Approximate values from a learned model for known or invented materials (not calculations)

bilayer Sb2PSe2 | ML-r²SCAN+rVV10 (remark: this method failed a lab check) | work of adhesion (Wad): 0.341 J m⁻²
amorphous As19Sb11Te70 | ML-r²SCAN+D3 (remark: a learned potential made the glass) | ΔE_form: 0.09 eV per atom
TiCa4O5 (I4, No. 79) | ML-r2SCAN | bulk modulus K: 123 GPa
(013)-oriented Sn2SrPtLa surface (P21/m, No. 11) | ML-r2SCAN | work function Φ: 3.40 eV
(111)-oriented CuMn3Ti4 surface (Pmmm, No. 47) | ML-r2SCAN | work function Φ: 3.81 eV
Cs2HgCl4 (P21/m) | ML-r²SCAN+rVV10 | enthalpy of formation: -1.73 eV per atom
K/AlGaN2(0001) interface | ML-r2SCAN | interfacial energy σ: 1.56 J m⁻²
KLiSc2S4 (R-3m) | ML-HSE06 | estimated bandgap energy: 2.72 eV